Estimates for ideal, clean interfaces

- P-3m1 ZrSe2(0001) on Pnma SnS(100): ML-r²SCAN+rVV10 interface separation energy 0.4 J m-2
- orthorhombic NiSi (001)/cubic Si (100) stack: ML-r²SCAN+rVV10 (remark: this method failed a lab check: work of separation) interface separation energy 2.3 J m-2
- cubic Pd (110)/monoclinic PbTi3O7 (100) stack: ML-r²SCAN+rVV10 (remark: this method failed a lab check: work of separation) interface separation energy 1.1 J m-2
- R-3 Mo3Te4(11-20) on Fm-3m MnO(100): ML-r²SCAN+rVV10 (remark: this method failed a lab check: work of separation) interface separation energy 0.5 J m-2
- tetragonal BaTiO3 (110)/cubic HfO2 (110) stack: ML-r²SCAN+rVV10 interface separation energy 1.2 J m-2
- monoclinic Nb2Se3 (10-1)/tetragonal BaTe2 (112) stack: ML-r²SCAN+rVV10 (remark: this method failed a lab check: work of separation) interface separation energy 0.6 J m-2
- monoclinic Ni3Sn4 (20-1)/cubic Mo (110) stack: ML-r²SCAN+rVV10 interface separation energy 3.4 J m-2
- tetragonal TaAs (001)/cubic HgPo (110) stack: ML-r²SCAN+rVV10 interface separation energy 2.4 J m-2
- rhombohedral PtCoO2 (11-20)/tetragonal CoPt (001) stack: ML-r²SCAN+rVV10 interface separation energy 3 J m-2
- trigonal Ag2F (10-10)/orthorhombic ScGe (001) stack: ML-r²SCAN+rVV10 interface separation energy 2.5 J m-2
- cubic GeTe (100)/tetragonal TeO2 (101) stack: ML-r²SCAN+rVV10 interface separation energy 0.4 J m-2
- cubic LaPt2 (111)/orthorhombic Mg2PN3 (100) stack: ML-r²SCAN+rVV10 (remark: this method failed a lab check: work of separation) interface separation energy 1.8 J m-2
- cubic Co2MnSi (110)/cubic Ta (100) stack: ML-r²SCAN+rVV10 interface separation energy 4.2 J m-2
- P-6m2 NbN(10-11) on Cmcm Ta3N5(110): ML-r²SCAN+rVV10 (remark: this method failed a lab check: work of separation) interface separation energy 2.9 J m-2
- Fm-3m NbN(100) on P4/mbm Nb3B2(110): ML-r²SCAN+rVV10 interface separation energy 3.2 J m-2
- cubic Pt (100)/cubic KH (110) stack: ML-r²SCAN+rVV10 (remark: this method failed a lab check: work of separation) interface separation energy 2 J m-2
- P42/mnm CrO2(101) on Pm-3m ZrRu(110): ML-r²SCAN+rVV10 interface separation energy 3.9 J m-2
- GaPO4 (01−12) (berlinite type)/NiAl (110) interface: ML-r²SCAN+rVV10 (remark: this method failed a lab check: a work of adhesion's change between two substrates) work of interfacial separation per unit area 1 J m-2
- P6/mmm NbB2(11-20) on R-3m BaGeF6(11-20): ML-r²SCAN+rVV10 (remark: this method failed a lab check: work of separation) interface separation energy 0.5 J m-2
- Sc-terminated ScB2 (11−21) (aluminium diboride type)/W (110) interface: ML-r²SCAN+rVV10 (remark: this method has passed no lab check, and failed one on pairs that react) work of interfacial separation per unit area 2.9 J m-2
- La(001) on NbB(010) (CrB structure): ML-r²SCAN+rVV10 (remark: this method has passed no lab check, and failed one on pairs that react) work of interfacial separation per unit area 2.8 J m-2
- cubic LaMg (100)/tetragonal TaMoN (001) stack: ML-r²SCAN+rVV10 interface separation energy 1.8 J m-2
- trigonal PdTe2 (0001)/orthorhombic YSi (001) stack: ML-r²SCAN+rVV10 interface separation energy 1.4 J m-2
- cubic BaZrO3 (110)/tetragonal KrF2 (112) stack: ML-r²SCAN+rVV10 interface separation energy 2.2 J m-2